Properties predicted by machine learning for materials that may not exist (not first-principles results).

| Crystal | Symmetry | System | Functional | Remark | Result |
|---|---|---|---|---|---|
| interface of GaAs0.6875Sb0.3125 with Hg0.5625Mg0.4375S, (110) orientation, at the in-plane lattice constant of InP | - | - | ML-HSE06 with spin–orbit coupling | this method failed a lab check | valence band discontinuity ΔEv (positive if higher in GaAs0.6875Sb0.3125) 1.53 eV |
| amorphous Ge14Si17Sb8Se27S34 | - | - | an ML model of a learned potential | - | dens. 3.15 g/cc |
| RuO2(110)–ML MoS2 interface | - | - | ML-r2SCAN+rVV10 with HSE06 band edges | this method failed a lab check | Ec − EF at the interface 1.17 eV |
| NiSnF6 | R-3 | - | ML-r2SCAN | - | static relative permittivity 4.99 |
| (021) Lu3MgV2S10 surface | P2_1/c | - | ML-r2SCAN+rVV10 | - | γ_surf 0.64 J m⁻² |
| SnSb4Se7 | P-3m1 | - | ML-HSE06 | - | predicted E_gap 0.30 eV |
| interface of β-Al0.25In0.25Ga1.5O3 with β-Al1.5Ga0.5O3, (010) orientation, at the in-plane lattice constant of β-Al1.25Ga0.75O3 | - | - | an ML model of a dielectric-dependent hybrid with spin–orbit coupling | this method failed a lab check | valence band discontinuity ΔEv (positive if higher in β-Al0.25In0.25Ga1.5O3) 0.22 eV |
| Pb(001)/rutile-type TiO2(110) interface | - | - | ML-r2SCAN+rVV10 | this method failed a lab check | interfacial work of separation 0.79 J m⁻² |
| amorphous SiO2/HfO2 stack with an oxide layer whose cations are 75% holmium and 25% germanium | - | - | ML-r2SCAN | a learned potential made the glass; this method failed a lab check; the HfO2 is largely crystalline | threshold voltage shift ΔVth -0.285 V |
| CdBeMo2N4 | P-3m1 | - | ML-r2SCAN | - | E_form -0.52 eV/atom |
| InTeCl | Pnnm | chlorine vacancy | ML-HSE06 | further charges may be stable | donor level (0/1+) above Ev 1.68 eV |
| Pd5B2(100) (C2/c)/ZrO2(100) (P4_2/mnm) interface | - | - | ML-r2SCAN+rVV10 with HSE06 band edges | this method failed a lab check | Ec − EF at the interface 1.28 eV |
| Ir3Ag–a-ZrO2 interface | - | - | ML-r2SCAN | a learned potential made the glass | unrelaxed Wad 1.18 J m⁻² |
| Zr5Tl4C4 | P-3m1 | (0001) surface | ML-r2SCAN | - | ΔE_OH* (r2SCAN) 0.29 eV |
| AlSbO4 | C2/m | - | ML-r2SCAN | without LO-TO splitting | top zone-centre optical mode 855 1/cm |
| AcCoC | P4_2/mmc | - | ML-PBEsol | - | bulk elastic modulus 115 GPa |